Surrogate-model predictions

Calculations on hexagonal PtSb (10-10) on top of orthorhombic CrB (010) with ML-r2SCAN+rVV10 yield an ideal work of separation (W_sep) of 2.53 J/m^2.
With ML-r2SCAN+rVV10, we obtain for the MgSiN2 (100)–TiAl (101) interface (remark: this method failed its lab check) a separation work of 2.6 J/m^2.
With ML-r2SCAN+rVV10, we obtain for hexagonal Ru (10-11) on top of cubic SrHg (110) an ideal work of separation (W_sep) of 2.6 J/m^2.
Calculations on hexagonal Cd (10-10) on top of hexagonal Ho (0001) with ML-r2SCAN+rVV10 yield an ideal work of separation (W_sep) of 2.09 J/m^2.
Calculations on rhombohedral Sb (0001) on top of cubic ZrW2 (100) with ML-r2SCAN+rVV10 yield an ideal work of separation (W_sep) of 2.79 J/m^2.
With ML-r2SCAN+rVV10, we obtain for tetragonal NbPd3 (001) on top of cubic K3OI (100) (remark: this method failed a lab check: work of separation) an ideal work of separation (W_sep) of 2.45 J/m^2.
Calculations on the V-terminated V3Si (111)–TiAl (101) interface with ML-r2SCAN+rVV10 (remark: this method has passed no lab check, and failed one on pairs that react) yield a separation work of 3.7 J/m^2.
With ML-r2SCAN+rVV10, we obtain for Fm-3m PbF2(111) on R-3m RbLaO2(0001) an ideal work of separation (W_sep) of 0.22 J/m^2.
With ML-r2SCAN+rVV10, we obtain for Cmcm V2B3(010) on Fm-3m Mg2Si(110) (remark: this method failed a lab check: work of separation) an ideal work of separation (W_sep) of 2.66 J/m^2.
Calculations on cubic Pt (100) on top of tetragonal PtS (101) with ML-r2SCAN+rVV10 (remark: this method failed a lab check: work of separation) yield an ideal work of separation (W_sep) of 2.48 J/m^2.
Calculations on cubic CaF2 (110) on top of cubic PbSe (110) with ML-r2SCAN+rVV10 yield an ideal work of separation (W_sep) of 0.4 J/m^2.
Calculations on cubic PtSn2 (110) on top of cubic La2Zr2O7 (110) with ML-r2SCAN+rVV10 (remark: this method failed a lab check: work of separation) yield an ideal work of separation (W_sep) of 0.56 J/m^2.